Neural-network predictions for materials that may not exist.

[ML-r2SCAN] a-HfO2 covered by Cu3Hf, with 2 O/nm² at the interface (remark: a learned potential made the glass): W_sep (unrelaxed) = 3.3 J/m²
[ML-r2SCAN] CdNb on amorphous ZrO2 (remark: a learned potential made the glass): W_sep (unrelaxed) = 0.9 J/m²
[ML-r2SCAN] a-HfO2 covered by Pd3W (remark: a learned potential made the glass): W_sep (unrelaxed) = 1.3 J/m²
[ML-r2SCAN] a-SiO2 covered by Pt3Nb (remark: a learned potential made the glass): W_sep (unrelaxed) = 0.7 J/m²